Machine-learning estimates for possibly hypothetical materials (not simulated directly).

## orthorhombic Cd₃SeS₂ (Fdd2, No. 43), cobalt substituting for cadmium (Co_Cd), optimal growth conditions for forming the defect
ML-r2SCAN+rVV10 with HSE06 band edges results
remark: further charges may be stable
formation energy for EF in the middle of the band gap: 0.21 eV

## ZrY on an amorphous SiO₂ substrate
ML-DFT (r2SCAN) results
remark: a learned potential made the glass
unrelaxed work of separation: 3.10 J m-2

## orthorhombic Ba₆Te₂Se₃S (Pna2₁, No. 33), (100) face
ML-DFT (r2SCAN) results
IP: 4.42 eV

## trigonal yttrium aluminum iridium silicide (YAlIrSi₂) (P3̄, No. 147)
ML-DFT (r2SCAN) results
formation energy: -0.85 eV/atom